None of the values below was calculated or measured; each is a machine-learned estimate of what the named method would yield. Some random noise has been added.

Within ML-estimated r2SCAN, the segregation energy (best interface site versus semiconductor bulk, negative values favour pile-up) for one H atom in an interstitial position at the interface between ZrW2 (relaxed from COD 1540828) and Si(110) (remark: an idealized interface) comes to -1.5 eV.
The ML-estimated r2SCAN number for the interface segregation energy of Sb on the Si sublattice placed at the ZrSi-on-Si(110) interface (remark: an idealized interface) is -0.12 eV.
The ML-estimated r2SCAN number for the solute segregation energy (energy with the dopant at its preferred interface site less that with it in the semiconductor) of interstitial Co where Cr meets SiGe(110) (remark: an idealized interface) is -2.3 eV.
According to ML-estimated r2SCAN, the dopant segregation energy for a single F interstitial at the interface of Yb (fcc) on Si(111) (remark: an idealized interface) equals -2.1 eV.
For the B_Si substitutional defect at the interface between amorphous Zr0.9Y0.1O1.95 and Si(001) (remark: an idealized interface; a learned potential made the glass), the segregation energy (minimum dopant energy over interface sites minus its energy within the semiconductor) expected from ML-estimated r2SCAN is about -0.5 eV.
For an interface between Hf and Si(110) containing Se occupying one Si site (remark: an idealized interface), the energy of segregation (dopant at the optimal interface site minus dopant in the semiconductor) at the ML-estimated r2SCAN level of theory is about -2.92 eV.
According to ML-estimated r2SCAN, the bulk-to-interface transfer energy (dopant energy at the best interface site minus that in the semiconductor) for Mn at an interstitial site at the interface of amorphous Si0.9Ge0.1O2 on Si(001) (remark: an idealized interface; a learned potential made the glass) equals -1.5 eV.
When the Co_i defect located at the SiGe(110)/Ni3B boundary (remark: an idealized interface) is treated with ML-estimated r2SCAN, the interfacial dopant segregation energy is -2.5 eV.
Within ML-estimated r2SCAN, the segregation energy per dopant atom for P on the Si sublattice at the interface between ScZn12 and Si(111) (remark: an idealized interface) comes to about -0.51 eV.
[ML-estimated r2SCAN] The interfacial segregation energy for S on a host lattice site in the interfacial region of NiGe/SiGe(001) (remark: an idealized interface) is -2.1 eV.
